Machine-learning estimates, not calculations

crystal	space group	system	method	remark	result
HfO2	Pca21	Al on Hf's site next to interstitial K	ML-HSE06	-	pairing energy ((Al_Hf–Kᵢ)⁰ from Al_Hf⁻ + Kᵢ⁺, energy released on pairing) 0.94 eV
hafnium zirconate	Pc	Ta_Hf-Zrᵢ pair, an ordered alloy	ML-estimated HSE06	shallow levels aren't counted	(2+/+) CTL above the VBM 4.15 eV
gallium mononitride	-	Mn_Ga-S_N pair	ML-estimated HSE06	-	pairing energy (neutral pair from neutral constituents, energy released on pairing) 2.45 eV
MgO	Fm-3m	C on O's site next to Ti on Mg's site	ML-HSE06	shallow levels aren't counted	(0/−) CTL below the CBM 1.81 eV
diamond cubic Si	Fd-3m	Ag on Si's site next to Pd on Si's site	ML-estimated HSE06	-	pairing energy ((Ag_Si–Pd_Si)⁺ from Ag_Si⁰ + Pd_Si⁺, energy released on pairing) 1.55 eV
TiSi2	Fddd	Zr migration by the vacancy mechanism, C54, on Si's site, paired with a vacancy of Si	ML-estimated r2SCAN	-	migration barrier 1.56 eV
baddeleyite (zirconium(IV) oxide)	-	defect pair of a substitutional S impurity at the O site and an interstitial vanadium atom	ML-estimated HSE06	-	pairing energy (neutral pair from neutral constituents, energy released on pairing) 0.41 eV
indium monophosphide	-	Sb_In-W_In pair	surrogate HSE06	shallow levels aren't counted	(2+/+) CTL above the VBM 0.93 eV